{"formula": "B₂C₁₀SeN₁₀", "sg": "P31m, #157", "xc": "ML-DFT (r2SCAN)", "remark": "without LO-TO splitting", "maximum zone-center phonon frequency (no LO-TO splitting) [cm-1]": 2436}
{"formula": "CdMnGa4Se8", "sg": "P-4", "xc": "ML-r2SCAN+rVV10", "remark": "without LO-TO splitting", "maximum zone-center phonon frequency (no LO-TO splitting) [cm-1]": 269}
{"formula": "Ba4Ga2BiTe10As", "sg": "P21", "xc": "ML-r2SCAN+rVV10", "remark": "without LO-TO splitting", "maximum zone-center phonon frequency (no LO-TO splitting) [cm-1]": 232}
{"formula": "Sr₃(PO₄)₂", "sg": "Cmce, #64", "xc": "ML-DFT (r2SCAN)", "remark": "without LO-TO splitting", "maximum zone-center phonon frequency (no LO-TO splitting) [cm-1]": 1116}
{"formula": "ordered Mg₀.₅Hg₀.₅Te", "sg": "Pmn2₁, #31", "xc": "ML-r2SCAN+rVV10", "remark": "without LO-TO splitting", "maximum zone-center phonon frequency (no LO-TO splitting) [cm-1]": 264}
{"formula": "Cs3TlVSnS7", "sg": "I-4", "xc": "ML-r2SCAN+rVV10", "remark": "without LO-TO splitting", "maximum zone-center phonon frequency (no LO-TO splitting) [cm-1]": 438}
{"formula": "ZnHg₂Cd₂Te₅", "sg": "I4̄m2, #119", "xc": "ML-r2SCAN+rVV10", "remark": "without LO-TO splitting", "maximum zone-center phonon frequency (no LO-TO splitting) [cm-1]": 176}
{"formula": "Y₃Bi₃Mo₂Ru₆O₂₇", "sg": "Imma, #74", "xc": "ML-r2SCAN0", "remark": "without LO-TO splitting", "maximum zone-center phonon frequency (no LO-TO splitting) [cm-1]": 837}
{"formula": "La₁₈In₁₀Te₂₁S₂₁", "sg": "R3, #146", "xc": "ML-DFT (r2SCAN)", "remark": "without LO-TO splitting", "maximum zone-center phonon frequency (no LO-TO splitting) [cm-1]": 300}
{"formula": "NdGd₂W₃N₉", "sg": "R3̄m, #166", "xc": "ML-DFT (r2SCAN)", "remark": "without LO-TO splitting", "maximum zone-center phonon frequency (no LO-TO splitting) [cm-1]": 972}
{"formula": "Sr₂RhH₅", "sg": "I4mm, #107", "xc": "ML-DFT (r2SCAN)", "remark": "without LO-TO splitting", "maximum zone-center phonon frequency (no LO-TO splitting) [cm-1]": 1767}
{"formula": "BaSrCa₂Mg₂As₂P₂", "sg": "Cmc2₁, #36", "xc": "ML-r2SCAN+rVV10", "remark": "without LO-TO splitting", "maximum zone-center phonon frequency (no LO-TO splitting) [cm-1]": 329}